Crystal & Symmetry & Theory & G [GPa] \\
\hline
SrGe2P2 & R-3m & ML-DFT-r2SCAN & 44.7 \\